Be2 Cd1 Se3 in No. 43, point defect F_Se, in the growth regime where the defect forms most readily | ML-r2SCAN with HSE06 band edges (remark: further charges may be stable) | defect formation energy E^f for a mid-gap Fermi level 1.85 eV
Hf3 S8 Ti1 in No. 2, point defect Hᵢ | an ML model of the study of a defect (r2SCAN, against HSE06's band edges) (remark: further charges may be stable) | ΔHf of the defect at EF = E_VBM + Eg/2 in its most favorable growth limit 0.58 eV
Ba2 Ca1 O3 in No. 164, point defect Agᵢ | an ML model of the study of a defect (r2SCAN, against HSE06's band edges) (remark: further charges may be stable) | ΔHf of the defect at EF = E_VBM + Eg/2 in its most favorable growth limit 2.78 eV
Ge1 S7 Sb4 in No. 11, point defect Cl_S, in the growth regime where the defect forms most readily | ML-r2SCAN+rVV10 with HSE06 band edges (remark: further charges may be stable) | defect formation energy E^f for a mid-gap Fermi level 0.15 eV
Ni1 Sb2 Sr2 in No. 72, point defect Ni_Sr, in the growth regime where the defect forms most readily | ML-r2SCAN+rVV10 with HSE06 band edges (remark: further charges may be stable) | defect formation energy E^f for a mid-gap Fermi level 2.03 eV
Ag2 Er1 Se4 Tb1 in No. 35, point defect Hᵢ, in the growth regime where the defect forms most readily | ML-r2SCAN with HSE06 band edges (remark: further charges may be stable) | defect formation energy E^f for a mid-gap Fermi level 1.93 eV
Sb2Se3 in Pnma, Co on Sb's site, in the growth that favours it most | ML-r2SCAN+rVV10 with HSE06 band edges (remark: further charges may be stable) | defect formation energy E^f for a mid-gap Fermi level 0.95 eV
CdSiP₂ chalcopyrite, point defect Te_P, in the growth regime where the defect forms most readily | ML-r2SCAN with HSE06 band edges (remark: further charges may be stable) | defect formation energy E^f for a mid-gap Fermi level 1.02 eV
Al1 Ga7 O12 in No. 2, point defect Mg_Al, in the growth regime where the defect forms most readily | ML-r2SCAN with HSE06 band edges (remark: further charges may be stable) | defect formation energy E^f for a mid-gap Fermi level 1.04 eV
Cu2 S3 Sr2 in No. 12, point defect Cuᵢ | an ML model of the study of a defect (r2SCAN+rVV10, against HSE06's band edges) (remark: further charges may be stable) | ΔHf of the defect at EF = E_VBM + Eg/2 in its most favorable growth limit 1.10 eV
Mo1 Se2 in No. 194, point defect Nb_Mo, in the growth regime where the defect forms most readily | ML-r2SCAN+rVV10 with HSE06 band edges (remark: further charges may be stable) | defect formation energy E^f for a mid-gap Fermi level -0.33 eV
Al1 Ga1 La2 O6 in No. 14, point defect Va_Ga, in the growth regime where the defect forms most readily | ML-r2SCAN with HSE06 band edges (remark: further charges may be stable) | defect formation energy E^f for a mid-gap Fermi level 0.01 eV
KBH24C20N10 in P21, S on N's site, in the growth that favours it most | ML-r2SCAN with HSE06 band edges (remark: further charges may be stable) | defect formation energy E^f for a mid-gap Fermi level 2.01 eV
Ba3 N6 Sc2 in No. 167, point defect Hᵢ | an ML model of the study of a defect (r2SCAN, against HSE06's band edges, with one trapped carrier's self-interaction removed) (remark: further charges may be stable) | ΔHf of the defect at EF = E_VBM + Eg/2 in its most favorable growth limit 0.14 eV
Ba2 In1 O6 Sb1 in No. 225, point defect K_Ba, in the growth regime where the defect forms most readily | ML-r2SCAN with HSE06 band edges (remark: further charges may be stable) | defect formation energy E^f for a mid-gap Fermi level 0.99 eV
Ba1 O3 Zr1 in No. 221, point defect N_O, in the growth regime where the defect forms most readily | ML-r2SCAN with HSE06 band edges (remark: further charges may be stable) | defect formation energy E^f for a mid-gap Fermi level 1.46 eV
B1 Bi1 F6 in No. 148, point defect Mg_B, in the growth regime where the defect forms most readily | ML-r2SCAN with HSE06 band edges (remark: further charges may be stable) | defect formation energy E^f for a mid-gap Fermi level -0.68 eV
In2 Se4 Sn1 in No. 62, point defect Va_Sn, in the growth regime where the defect forms most readily | ML-r2SCAN with HSE06 band edges (remark: further charges may be stable) | defect formation energy E^f for a mid-gap Fermi level 0.65 eV
S2 Si1 in No. 137, point defect Va_Si, in the growth regime where the defect forms most readily | ML-r2SCAN+rVV10 with HSE06 band edges (remark: further charges may be stable) | defect formation energy E^f for a mid-gap Fermi level 2.10 eV
Cd1 Ge1 Se4 Sr1 in No. 40, point defect Ge_Se, in the growth regime where the defect forms most readily | ML-r2SCAN+rVV10 with HSE06 band edges (remark: further charges may be stable) | defect formation energy E^f for a mid-gap Fermi level 2.17 eV
Ba1 S2 in No. 15, point defect Ge_S, in the growth regime where the defect forms most readily | ML-r2SCAN+rVV10 with HSE06 band edges (remark: further charges may be stable) | defect formation energy E^f for a mid-gap Fermi level 3.26 eV
As4 Be2 Ge1 Si1 in No. 82, point defect Si_Ge, in the growth regime where the defect forms most readily | ML-r2SCAN with HSE06 band edges (remark: further charges may be stable) | defect formation energy E^f for a mid-gap Fermi level 0.01 eV
Ca1 Hf1 O3 in No. 161, point defect Nb_Hf, in the growth regime where the defect forms most readily | ML-r2SCAN with HSE06 band edges (remark: further charges may be stable) | defect formation energy E^f for a mid-gap Fermi level 0.11 eV
Ca1 Cu2 Ge1 Se4 in No. 152, point defect Mg_Cu, in the growth regime where the defect forms most readily | ML-r2SCAN+rVV10 with HSE06 band edges (remark: further charges may be stable) | defect formation energy E^f for a mid-gap Fermi level 0.94 eV
SnS in Pnma, P on S's site, in the growth that favours it most | ML-r2SCAN+rVV10 with HSE06 band edges (remark: further charges may be stable) | defect formation energy E^f for a mid-gap Fermi level 0.43 eV
Au1 Ba1 La1 Se2 Te1 in No. 63, point defect K_Ba, in the growth regime where the defect forms most readily | ML-r2SCAN+rVV10 with HSE06 band edges (remark: further charges may be stable) | defect formation energy E^f for a mid-gap Fermi level -0.23 eV
Cd3 Mg1 S4 in No. 121, point defect Va_S, in the growth regime where the defect forms most readily | ML-r2SCAN with HSE06 band edges (remark: further charges may be stable) | defect formation energy E^f for a mid-gap Fermi level 1.48 eV
In1 Sc1 Te3 in No. 36, point defect Co_Sc, in the growth regime where the defect forms most readily | ML-r2SCAN+rVV10 with HSE06 band edges (remark: further charges may be stable) | defect formation energy E^f for a mid-gap Fermi level 0.89 eV
Ge2 Mg1 Ni1 O6 in No. 6, point defect Niᵢ, in the growth regime where the defect forms most readily | ML-r2SCAN with HSE06 band edges (remark: further charges may be stable) | defect formation energy E^f for a mid-gap Fermi level 1.75 eV
Cd1 O6 V2 in No. 12, point defect Mo_V, in the growth regime where the defect forms most readily | ML-r2SCAN with HSE06 band edges (remark: further charges may be stable) | defect formation energy E^f for a mid-gap Fermi level -0.69 eV
Ga3 In1 O6 in No. 2, point defect Agᵢ | an ML model of the study of a defect (r2SCAN, against HSE06's band edges) (remark: further charges may be stable) | ΔHf of the defect at EF = E_VBM + Eg/2 in its most favorable growth limit 2.80 eV
Cl2 Se1 Tl4 in No. 122, point defect S_Cl | an ML model of the study of a defect (r2SCAN+rVV10, against HSE06's band edges) (remark: further charges may be stable) | ΔHf of the defect at EF = E_VBM + Eg/2 in its most favorable growth limit 0.00 eV